Estimated by a model fitted to DFT

With ML-predicted HSE06, we obtain for the Se_N-Zr_Ga complex in wurtzite gallium nitride (#186) a binding energy of the complex for EF = Ev + Eg/2 (isolated defects minus complex) of -0.68 eV. Calculations on the C_Zn-Na_i complex in zinc-blende ZnSe (#216) with ML-HSE06 yield a binding energy of the complex for neutral defects (isolated defects minus complex) of 1.12 eV. Calculations on the Cl_O-Sb_Y complex in C-type yttria with estimated HSE06 yield a binding energy of the complex for neutral defects (isolated defects minus complex) of 1.27 eV. With ML-predicted HSE06, we obtain for the Cd_Zr-Ga_Zr complex in monoclinic zirconium dioxide a binding energy of the complex for neutral defects (isolated defects minus complex) of 1.05 eV. Calculations on the C_N-Ca_Si complex in beta-silicon nitride with estimated HSE06 yield a binding energy of the complex for neutral defects (isolated defects minus complex) of 1.59 eV. With estimated HSE06, we obtain for the Br_O-C_O complex in HZO (#7) (compositionally ordered alloy) a binding energy of the complex for neutral defects (isolated defects minus complex) of 2.59 eV. Calculations on the B_Mo-Se_S complex in molybdenite (molybdenum disulphide) (#194) with surrogate HSE06 yield a binding energy of the complex for (B_Mo-Se_S)^× from B_Mo^× + Se_S^× (isolated defects minus complex) of 0.21 eV. With surrogate HSE06, we obtain for Sb on Si's site next to interstitial H in zinc-blende SiGe (F-43m) (an ordered alloy) a binding energy of the complex for (Sb_Si-H_i)^•• from Sb_Si^• + H_i^• (isolated defects minus complex) of -0.32 eV. Calculations on the P_In-V_O complex in IGZO (#10) (compositionally ordered alloy) with surrogate HSE06 yield a binding energy of the complex for n-type limit, EF = Ec (isolated defects minus complex) of 0.47 eV. With estimated HSE06, we obtain for the Ba_C-N_C complex in 4H-silicon carbide (#186) a binding energy of the complex for (Ba_C-N_C)^•• from Ba_C^• + N_C^• (isolated defects minus complex) of 0.35 eV. With ML-predicted HSE06, we obtain for the Mn_Hf-Re_Hf complex in hafnia (#29) a binding energy of the complex for n-type limit, EF = Ec (isolated defects minus complex) of -1.41 eV. With ML-HSE06, we obtain for the Fe_Si-Hf_Si complex in quartz (silica) (#154) a binding energy of the complex for neutral defects (isolated defects minus complex) of 0.29 eV.